ML estimates for known or invented materials (not simulated directly).

We ran ML-DFT (r2SCAN) on amorphous 86.4ZrO2·13.6Ga2O3 (remark: a learned potential made the glass) and found that its static dielectric constant ε0 is 20.9.

We ran ML-DFT (r2SCAN) on Th2YLa3S3O7 (I41/amd) and found that its high-frequency dielectric constant is 5.16.

When a Zn2CaN2(10-11) slab (P-3m1) (from the bulk band edges) is calculated with ML-hybrid DFT (HSE06), the ionization potential is 3.63 eV.

When the a-P2Zr2O9–GaN interface is calculated with ML-r2SCAN with hybrid band edges (remark: a learned potential made the glass; this method failed a lab check), the conduction-edge offset (insulator minus the semiconductor) is 2.83 eV.

We ran ML-DFT (r2SCAN) on LiLaZnC2O7 (Cm) and found that its ΔEf is -2.21 eV/atom.

When InZnZr (Amm2) is calculated with ML-DFT (r2SCAN), the estimated bandgap is 0.00 eV.

We ran ML-DFT (r2SCAN) on gold in platinum at 650 K and found that its Gibbs free energy of grain boundary segregation is -0.16 eV.

We ran ML-DFT (r2SCAN) on phosphorus in rhodium at 650 K and found that its Gibbs free energy of grain boundary segregation is -1.47 eV.